These calculated values have been blurred a little, so none is exact.

Modelling a missing O atom (v$_{\mathrm{O}}$) in alpha-quartz germanium(IV) oxide with approximate HSE06, one finds that the metastable E$_{CBM}$ - E(+/0) is about 3.29 eV.
For a system consisting of crystalline Mo$_3$NbC$_4$ on Al$_2$O$_3$, with 4.5 O/nm² at the interface (remark: a learned potential made the glass), the approximate r²SCAN work of separation with slabs frozen at the interface geometry is 1.8 J m⁻².
Within approximate HSE06, the pair binding energy for C$_{\mathrm{Al}}^{3-}$ + v$_{\mathrm{Al}}^{3-}$ + e⁻ ⇌ (C$_{\mathrm{Al}}$-v$_{\mathrm{Al}}$)$^{7-}$ (positive = bound) for the vacancy–C complex (v$_{\mathrm{Al}}$–C$_{\mathrm{Al}}$) in α-aluminum(III) oxide (remark: the host may rearrange around C_Al–v_Al(-7); C_Al–v_Al(-7) may not be converged; the host may rearrange around C_Al(-3); v_Al can rearrange into a lower defect) comes to about -0.97 eV.
Evaluating the work of separation with slabs frozen at the interface geometry for Zr3Be on amorphous SiO2 (remark: a learned potential made the glass) with approximate r²SCAN gives 3.6 J m⁻².
With exchange and correlation described by approximate r2SCAN+rVV10, the ideal work of separation (W$_{sep}$) for cubic ZnTe(100) on cubic SrS(100) is about 1.07 J m⁻².
We report the approximate HSE06 solute energy relative to the main interface site (substituted for Si, second atomic layer on the Si$_{0.5}$Ge$_{0.5}$ side) for a substitutional Tl impurity (Ge or Si site) at the Si$_{0.5}$Ge$_{0.5}$-on-Si(110) interface (1.19×10¹⁴ per cm²) (remark: the alloy is an ordered stand-in) as about -0.01 eV.
For a system consisting of the Si–Mg complex (Si$_{\mathrm{In}}$–Mg$_{\mathrm{In}}$) in zinc-blende indium monophosphide, the approximate r²SCAN lowest energy found at a separation of 5.91 Å relative to the nearest-neighbor pair (charge state 0) is about -0.01 eV.
Evaluating the migration barrier along [0 0 1] for Ge$_{\mathrm{i}}$ migration in ordered ferroelectric Hf$_{0.5}$Zr$_{0.5}$O$_2$ (charge state 0) with approximate HSE06 gives about 1.5 eV.
For reference, the approximate r2SCAN+rVV10 with HSE06 band edges band offset CBM(top layer) − CBM(bottom layer) for the 2D heterostructure WTe$_2$/HfSe$_2$ (remark: unreliable, as it has next to no gap) is about 1.4 eV.
Q: What is the approximate r²SCAN lowest energy found at a separation of 4.49 Å relative to the nearest-neighbor pair (charge state +1) for Ge on Ga's site next to S on O's site in β-Ga2O3 (C2/m)? A: about 0.1 eV.
